# Estimates from a network trained on simulations (not first-principles results)

Calculations on FrCrBi2 (P63cm) with ML-r2SCAN+rVV10 yield a SOC-corrected cohesive energy of 2.26 eV per atom. Calculations on MnNb2Ge2 (P4/mbm) with ML-r²SCAN yield a SOC-corrected cohesive energy of 5.10 eV per atom. With ML-r²SCAN, we obtain for MgPd6Si2 (C2/m) a SOC-corrected cohesive energy of 4.57 eV per atom. Calculations on Ge3LaRh6Sn (R3m) with ML-r²SCAN yield a SOC-corrected cohesive energy of 5.23 eV per atom. Calculations on AgCu15 (P-6m2) with ML-r²SCAN yield a SOC-corrected cohesive energy of 3.80 eV per atom. With ML-r2SCAN+rVV10, we obtain for In4GeSiS6 (P1) a SOC-corrected cohesive energy of 3.63 eV per atom. With ML-r2SCAN+rVV10, we obtain for Ag2Eu2SSn (Pbcm) a SOC-corrected cohesive energy of 3.91 eV per atom. Calculations on Ga3PtTa4Te12 (P3) with ML-r2SCAN+rVV10 yield a SOC-corrected cohesive energy of 4.08 eV per atom. Calculations on ordered MnTe0.5Se1.5 (P-3m1) with ML-r2SCAN+rVV10 yield a SOC-corrected cohesive energy of 3.50 eV per atom. With ML-r²SCAN, we obtain for In2Mg2Sr (P4/mmm) a SOC-corrected cohesive energy of 2.28 eV per atom. With ML-r²SCAN, we obtain for Rb2Sr2TaF9 (Pm-3m) a SOC-corrected cohesive energy of 5.01 eV per atom. With ML-r²SCAN, we obtain for As2IrY3 (Pnma) a SOC-corrected cohesive energy of 5.44 eV per atom.